A fitted model's guesses for materials that may not exist:

| crystal | space group | system | theory | remark | result |
|---|---|---|---|---|---|
| Pnma NiSi (111) contact on C2/c CaAl4O7 (100) | - | - | ML-r2SCAN+rVV10 with HSE06 band edges | this method failed a lab check | n-type SBH 2.0 eV |
| Ba7Ti(GaO3)6 | R-3, No. 148 | Ga vacancy | ML-hybrid DFT (HSE06) | further charges may be stable | charge-state transition level (0/-) referenced to the VBM 1.8 eV |
| Mg2Sc3AlSe8 | R-3m, No. 166 | - | ML-hybrid DFT (HSE06) | - | predicted band-gap energy 1.9 eV |
| β-In0.25Ga1.75O3/β-Al0.25In0.25Ga1.5O3 on β-Al1.5In0.5O3(010) | - | - | an ML model of a dielectric-dependent hybrid+SOC | this method failed a lab check | conduction band lineup (β-Al0.25In0.25Ga1.5O3 measured from β-In0.25Ga1.75O3) 0.2 eV |
| ZnMn3O4 | Pmm2, No. 25 | - | ML-r2SCAN+U and PBEsol+U | - | static dielectric constant ε0 11 |
| a-SiO2/a-HfO2 (oxide layer: 50% Pb + 50% V) | - | - | ML-DFT (r2SCAN) | a learned potential made the glass; this method failed a lab check; the HfO2 is largely crystalline | shift in threshold voltage -0.56 V |
| Pm-3m HfRu (111)/I-42d CuInS2 (101) stack | - | - | ML-r2SCAN+rVV10 | this method failed a lab check | ideal work of separation (W_sep) 3.0 J/m^2 |
| Cu3HfS4 | Amm2, No. 38 | - | ML-DFT (r2SCAN) | - | electrical resistivity at 300 K 80 uOhm cm |
| PmBiO3 | R3c, No. 161 | interstitial Pm | an ML model of the study of a defect (r2SCAN, against HSE06's band edges) | further charges may be stable | defect formation energy E_f (EF at midgap, most favorable chemical potentials) 4.2 eV |
| GaSb/AlSb0.4375As0.5625 interface, (001) orientation, at the in-plane lattice constant of InP | - | - | ML-HSE06+SOC | this method failed a lab check | valence band lineup (GaSb measured from AlAs0.5625Sb0.4375) 1.0 eV |
| Sc7Ge2Te2 | Imm2, No. 44 | - | ML-DFT (r2SCAN) | - | ħω_p 1.6 eV |
| HfRhIrZn(311) slab | F-43m, No. 216 | - | ML-DFT (r2SCAN) | - | E_surf 2.4 J/m^2 |
| Na2AlGaS4 | I-4, No. 82 | - | ML-DFT (r2SCAN) | - | orientation-averaged linear expansion coefficient α(300 K) 13 ppm/°C |
| Pb0.5Ba0.5TiO3/SrSn0.25Hf0.75O3 interface, (001) orientation, at the in-plane lattice constant of NdGaO3 | - | - | an ML model of a dielectric-dependent hybrid+SOC | this method failed a lab check | valence band lineup (Ba0.5Pb0.5TiO3 measured from SrHf0.75Sn0.25O3) 1.6 eV |
| GaSb/In0.1875Al0.75Ga0.0625As0.8125Sb0.1875 on GaSb(001) | - | - | ML-HSE06+SOC | this method failed a lab check | valence band lineup (GaSb measured from In0.1875Al0.75Ga0.0625As0.8125Sb0.1875) 0.6 eV |
| Cu3Au (111) in contact with Al2O3 (100) (β-gallia type) | - | - | ML-r2SCAN+rVV10 with HSE06 band edges | - | n-type SBH 3.0 eV |
| LaAl0.25Sc0.75O3/Sr0.5Pb0.5Sn0.75Ti0.25O3 on BiScO3(001) | - | - | an ML model of a dielectric-dependent hybrid+SOC | this method failed a lab check | valence band lineup (LaAl0.25Sc0.75O3 measured from Sr0.5Pb0.5Sn0.75Ti0.25O3) -0.6 eV |
| CdP2 | P43212 | P vacancy | ML-hybrid DFT (HSE06) | further charges may be stable | charge-state transition level (0/-) referenced to the VBM 1.1 eV |
| LiPd6Pb | Fm-3m, No. 225 | - | ML-DFT (r2SCAN) | - | predicted band-gap energy 0.0 eV |
| Ag2ZnH4 | Pbam, No. 55 | - | ML-r2SCAN+U and HSE06 | - | electronic dielectric constant 5.7 |
| Ca4HgSn2S7 | Cc, No. 9 | - | ML-DFT (r2SCAN) | without LO-TO splitting | highest phonon wavenumber at q = 0 (without LO–TO splitting) 310 1/cm |
| Zn3O(SeO4)2 | P21/m, No. 11 | Al atom occupying a Zn lattice site | ML-r2SCAN with HSE06 band edges | further charges may be stable | charge-state transition level (+/0) referenced to the VBM 3.4 eV |
| R-3m Sb2Te3 (0001)/Fm-3m TaN (100) stack | - | - | ML-r2SCAN+rVV10 | this method failed a lab check | ideal work of separation (W_sep) 0.9 J/m^2 |
| P-3m1 Sb2Te (0001) contact on I4/mmm SnF4 (001) | - | - | ML-r2SCAN+rVV10 with HSE06 band edges | this method failed a lab check | n-type SBH 0.1 eV |
| interface between Al0.5B0.5O0.91N0.39 and 3C-SiC | - | - | ML-r2SCAN with hybrid band edges | a learned potential made the glass; this method failed a lab check | CBO (barrier for electrons) 3.0 eV |
| monolayer ZrSe2 on Ti2CCl2 | - | - | ML-r2SCAN+rVV10 | - | unrelaxed interfacial cleavage energy 0.2 J/m^2 |
| Rh (001) in contact with Ga2O3 (11−20) (corundum type) | - | - | ML-r2SCAN+rVV10 with HSE06 band edges | - | n-type SBH 1.2 eV |
| Ca2Pb(AsO4)2(10-10) slab | R-3m, No. 166 | - | ML-DFT (PBEsol) | - | E_vac − E_VBM 6.3 eV |
| a-SiO2/a-HfO2 (oxide layer: 50% Gd + 50% In) | - | - | ML-DFT (r2SCAN) | a learned potential made the glass; this method failed a lab check; the HfO2 is largely crystalline | shift in threshold voltage -0.29 V |
| HfSiO4 covered by OsSi3 | - | - | ML-DFT (r2SCAN) | a learned potential made the glass | work of separation with slabs frozen at the interface geometry 1.0 J/m^2 |
| Lu3P6SeN7O6 | P21/c, No. 14 | - | ML-DFT (r2SCAN) | without LO-TO splitting | highest phonon wavenumber at q = 0 (without LO–TO splitting) 1282 1/cm |
| film of Pnma LaLuO3 (100) on Fm-3m K2PdCl6 (111) | - | - | ML-r2SCAN+rVV10 with HSE06 band edges | - | valence band lineup (LaLuO3 measured from K2PdCl6) 0.9 eV |